crystal  space group  case  method  remark  result
(010)-oriented orthorhombic Mg₂SiO₄ surface  Fddd, No. 70  from the bulk band edges  ML-DFT (r2SCAN)  -  ionization energy 7.79 eV
hexagonal Ba₂Th₃PbCl₁₈  P6̄, No. 174  -  ML-r2SCAN+rVV10  -  estimated bandgap 3.93 eV
Zr3TaMn8  Cm  (11-2) surface  ML-DFT (r2SCAN)  -  WF 3.90 eV
Si–In₂Ge₂O₇ interface  -  -  ML-r2SCAN with hybrid band edges  a learned potential made the glass; this method failed a lab check  conduction-edge offset (In₂Ge₂O₇ relative to Si) -0.89 eV
TaGe₂/Ga₂AsP(001) Schottky junction  -  -  ML-r2SCAN with HSE06 band edges  this method failed a lab check  barrier height ΦBn 1.08 eV
Zr₂Si/O-terminated diamond(110) Schottky junction  -  -  ML-r2SCAN with HSE06 band edges  this method failed a lab check  barrier height ΦBn 3.22 eV
tetragonal CaNi₂P₂  I4/mmm, No. 139  -  ML-DFT (r2SCAN)  -  electrical resistivity at 300 K 15.8 micro-ohm cm
monoclinic MnPt₈Cu₂  C2/m, No. 12  -  ML-DFT (r2SCAN)  -  Drude plasma energy ħΩ_p 2.98 eV